Zr8Zn9In3 (space group Fdd2) by ML-DFT (r2SCAN) => product of bulk resistivity and mean free path (ρ$_{0λ}$) along the optimal axis 22 ×10⁻¹⁶ Ω m²
Ca$_3$Pd$_8$Ag (space group No. 160) by ML-DFT (r2SCAN) => product of bulk resistivity and mean free path (ρ$_{0λ}$) along the optimal axis 16 ×10⁻¹⁶ Ω m²
Y$_2$In$_3$CuPd$_3$Pt$_4$Rh$_{15}$ (space group No. 1) by ML-DFT (r2SCAN) => product of bulk resistivity and mean free path (ρ$_{0λ}$) along the optimal axis 11 ×10⁻¹⁶ Ω m²
ZrCrNi$_4$Te$_6$ (space group No. 194) by ML-r2SCAN+rVV10 => product of bulk resistivity and mean free path (ρ$_{0λ}$) along the optimal axis 25 ×10⁻¹⁶ Ω m²
Dy$_2$RuPtAl (space group No. 44) by ML-DFT (r2SCAN) => product of bulk resistivity and mean free path (ρ$_{0λ}$) along the optimal axis 12 ×10⁻¹⁶ Ω m²
TaCrGe$_6$ (space group No. 123) by ML-DFT (r2SCAN) => product of bulk resistivity and mean free path (ρ$_{0λ}$) along the optimal axis 20 ×10⁻¹⁶ Ω m²
Nd$_3$Ga$_4$Si$_2$ (space group No. 12) by ML-DFT (r2SCAN) => product of bulk resistivity and mean free path (ρ$_{0λ}$) along the optimal axis 21 ×10⁻¹⁶ Ω m²
BaPt$_2$Sn$_3$ (space group No. 63) by ML-DFT (r2SCAN) => product of bulk resistivity and mean free path (ρ$_{0λ}$) along the optimal axis 26 ×10⁻¹⁶ Ω m²
La2Al3Sn3 (space group Pmmm) by ML-DFT (r2SCAN) => product of bulk resistivity and mean free path (ρ$_{0λ}$) along the optimal axis 12 ×10⁻¹⁶ Ω m²
Y$_2$Rh$_3$Au (space group No. 166) by ML-DFT (r2SCAN) => product of bulk resistivity and mean free path (ρ$_{0λ}$) along the optimal axis 12 ×10⁻¹⁶ Ω m²
W2Cr3Ge (space group R-3m) by ML-DFT (r2SCAN) => product of bulk resistivity and mean free path (ρ$_{0λ}$) along the optimal axis 11 ×10⁻¹⁶ Ω m²
Sr$_2$Zn$_3$Sn$_8$GeIr$_4$ (space group No. 1) by ML-DFT (r2SCAN) => product of bulk resistivity and mean free path (ρ$_{0λ}$) along the optimal axis 22 ×10⁻¹⁶ Ω m²
Ag$_2$Zn$_3$ (space group No. 12) by ML-DFT (r2SCAN) => product of bulk resistivity and mean free path (ρ$_{0λ}$) along the optimal axis 9 ×10⁻¹⁶ Ω m²
RhNi$_4$Sb$_5$ (space group No. 123) by ML-DFT (r2SCAN) => product of bulk resistivity and mean free path (ρ$_{0λ}$) along the optimal axis 10 ×10⁻¹⁶ Ω m²
Sr3VZn (space group Pmmn) by ML-DFT (r2SCAN) => product of bulk resistivity and mean free path (ρ$_{0λ}$) along the optimal axis 31 ×10⁻¹⁶ Ω m²
ScZn2Sb2 (space group P4/mbm) by ML-DFT (r2SCAN) => product of bulk resistivity and mean free path (ρ$_{0λ}$) along the optimal axis 17 ×10⁻¹⁶ Ω m²
Sc$_4$Bi$_4$Sb$_2$SeN$_2$ (space group No. 11) by ML-r2SCAN+rVV10 => product of bulk resistivity and mean free path (ρ$_{0λ}$) along the optimal axis 24 ×10⁻¹⁶ Ω m²
NdCr$_2$Se$_4$ (space group No. 10) by ML-DFT (r2SCAN) => product of bulk resistivity and mean free path (ρ$_{0λ}$) along the optimal axis 31 ×10⁻¹⁶ Ω m²
LaPd$_2$In$_7$ (space group No. 139) by ML-DFT (r2SCAN) => product of bulk resistivity and mean free path (ρ$_{0λ}$) along the optimal axis 14 ×10⁻¹⁶ Ω m²
Zr$_2$ScGaTe$_2$Rh$_3$ (space group No. 111) by ML-DFT (r2SCAN) => product of bulk resistivity and mean free path (ρ$_{0λ}$) along the optimal axis 19 ×10⁻¹⁶ Ω m²
CaZn$_2$Al$_3$ (space group No. 191) by ML-DFT (r2SCAN) => product of bulk resistivity and mean free path (ρ$_{0λ}$) along the optimal axis 11 ×10⁻¹⁶ Ω m²
Mn$_2$HfS (space group No. 63) by ML-DFT (r2SCAN) => product of bulk resistivity and mean free path (ρ$_{0λ}$) along the optimal axis 19 ×10⁻¹⁶ Ω m²
Te$_2$RhGa$_3$ (space group No. 8) by ML-DFT (r2SCAN) => product of bulk resistivity and mean free path (ρ$_{0λ}$) along the optimal axis 22 ×10⁻¹⁶ Ω m²
Y$_2$HfZr$_4$V (space group No. 123) by ML-DFT (r2SCAN) => product of bulk resistivity and mean free path (ρ$_{0λ}$) along the optimal axis 14 ×10⁻¹⁶ Ω m²
Ni$_4$MgGe (space group No. 12) by ML-DFT (r2SCAN) => product of bulk resistivity and mean free path (ρ$_{0λ}$) along the optimal axis 8 ×10⁻¹⁶ Ω m²
BaAl7Sn15Bi16 (space group Pm) by ML-r2SCAN+rVV10 => product of bulk resistivity and mean free path (ρ$_{0λ}$) along the optimal axis 36 ×10⁻¹⁶ Ω m²
Nb2CoIn8 (space group P4/mmm) by ML-DFT (r2SCAN) => product of bulk resistivity and mean free path (ρ$_{0λ}$) along the optimal axis 18 ×10⁻¹⁶ Ω m²
Ba3Mg3Zn8 (space group Immm) by ML-DFT (r2SCAN) => product of bulk resistivity and mean free path (ρ$_{0λ}$) along the optimal axis 17 ×10⁻¹⁶ Ω m²
Sn$_4$Se$_3$S$_3$ (space group No. 129) by ML-DFT (r2SCAN) => product of bulk resistivity and mean free path (ρ$_{0λ}$) along the optimal axis 22 ×10⁻¹⁶ Ω m²
Ni$_2$MnRhO$_6$ (space group No. 146) by ML-r2SCAN+U => product of bulk resistivity and mean free path (ρ$_{0λ}$) along the optimal axis 41 ×10⁻¹⁶ Ω m²
Mg$_{11}$Ni$_4$Zn$_9$ (space group No. 65) by ML-DFT (r2SCAN) => product of bulk resistivity and mean free path (ρ$_{0λ}$) along the optimal axis 11 ×10⁻¹⁶ Ω m²
InTi$_4$N$_5$ (space group No. 55) by ML-DFT (r2SCAN) => product of bulk resistivity and mean free path (ρ$_{0λ}$) along the optimal axis 10 ×10⁻¹⁶ Ω m²